These calculated values have been blurred a little, so none is exact.

For the E_rel (lowest found at r = 4.34 Å, q = -1, zero at the nearest pair) for the vacancy-vacancy pair (V_Al–V_O) in rhombohedral perovskite LaAlO3, the approximate r²SCAN value is about 0.8 eV.
The approximate r²SCAN number for the E_rel (lowest found at r = 3.53 Å, q = -1, zero at the nearest pair) of N on O's site next to Zr on Si's site in α-quartz SiO2 (P3221) is about -0.8 eV.
For the carbon-phosphorus pair (C_Si–P_Si) in zinc blende Si0.5Ge0.5 (F-43m, no. 216, an ordered alloy) (remark: C_Si–P_Si(+1) can rearrange into a lower defect), the E_rel (lowest found at r = 5.55 Å, q = +1, zero at the nearest pair) expected from approximate r²SCAN is 0.0 eV.
If approximate r²SCAN is used for the tantalum-vacancy pair (Ta_Sn–V_O) in rutile SnO2, the resulting E_rel (lowest found at r = 4.26 Å, q = +3, zero at the nearest pair) is about -0.32 eV.
The predicted E_rel (lowest found at r = 4.01 Å, q = +1, zero at the nearest pair) for the arsenic-silicon pair (As_Ge–Si_Ge) in Ge, using approximate r²SCAN, is about 0.0 eV.
Density functional theory with approximate r²SCAN puts the E_rel (lowest found at r = 4.71 Å, q = +2, zero at the nearest pair) for the phosphorus-phosphorus pair (P_Ge–P_Ge) in Ge at about -0.39 eV.
The E_rel (lowest found at r = 3.23 Å, q = +1, zero at the nearest pair) obtained with approximate r²SCAN for the sodium-vacancy pair (Na_Zn–V_O) in zinc oxide ZnO is about 0.36 eV.
For the carbon-indium pair (C_N–In_Ga) in gallium nitride GaN, we find the approximate r²SCAN E_rel (lowest found at r = 4.54 Å, q = -1, zero at the nearest pair) to be 0.11 eV.
This section concerns Cl on O's site next to Ga on Al's site in alpha-Al2O3 (R-3c), whose E_rel (lowest found at r = 3.22 Å, q = +1, zero at the nearest pair) in approximate r²SCAN is 0.10 eV.
Within the approximate r²SCAN approximation, the E_rel (lowest found at r = 4.31 Å, q = +2, zero at the nearest pair) for the fluorine-hafnium pair (F_O–Hf_In) in bixbyite In2O3 (Ia-3, no. 206) takes the value about -0.04 eV.
For reference, the approximate r²SCAN E_rel (lowest found at r = 3.64 Å, q = -1, zero at the nearest pair) for the carbon-gallium pair (C_N–Ga_Al) in aluminum nitride AlN is about 0.13 eV.
